Predictions of a model fitted to DFT for possibly hypothetical materials

La(HCO2)3 (R3m), native C interstitial
functional: ML-hybrid DFT (HSE06)
remark: further charges may be stable
transition level above valence band (+1/0): 2.93 eV

R-3m LiPb(10-11) on F-43m SiGe(110), fit 2
functional: ML-r2SCAN+rVV10 with HSE06 band edges
remark: this method failed a lab check
electron barrier: 0.77 eV

Ni impurity in Au at T = 700 K
functional: ML-DFT (r2SCAN)
free energy of segregation to grain boundaries: -0.17 eV

Cr2S4Zn (Fd-3m), neutral Zn vacancy defect, Zn-rich chemical potentials
functional: ML-DFT (r2SCAN)
formation energy: 3.45 eV

FeIrTe4 (P21/c)
functional: ML-DFT (r2SCAN)
shear modulus: 58 GPa

PtCoO2(0001) [R-3m]/GeTe(11-20) [R3m] contact
functional: ML-r2SCAN+rVV10 with HSE06 band edges
remark: this method failed a lab check
electron barrier: 0.51 eV

PtGe(011) [Pnma] on ScNi2(111) [Fd-3m]
functional: ML-r2SCAN+rVV10
remark: this method failed a lab check
work of separation: 3.53 J/m²

amorphous arsenic-selenium-sulfur (34 at.% As, 59 at.% Se and 7 at.% S)
functional: ML-r2SCAN with HSE06's shift
remark: a learned potential made the glass; this method failed a lab check
predicted Tauc gap: 1.59 eV

BaZn2Se3 (Immm), (011) surface, from the bulk band edges
functional: ML-r2SCAN+rVV10
ionization potential: 4.22 eV

interface between crystalline Hf3AlC4 and a-HfO2, with 2 interfacial O atoms per nm²
functional: ML-DFT (r2SCAN)
remark: a learned potential made the glass; this method failed a lab check
effective work function: 3.47 eV

Al3KMgP4 (R3)
functional: ML-DFT (r2SCAN)
electronic permittivity by r2SCAN: 6.55

B6N6H10 (C2/c)
functional: ML-r2SCAN+rVV10
electron effective mass: 2.07 m_e